Compound  Space group  Theory  Remark  Predicted band gap [eV]
NdHfZrPt2RhSb4  I212121, No. 24  ML-r²SCAN  4f levels left out  0.71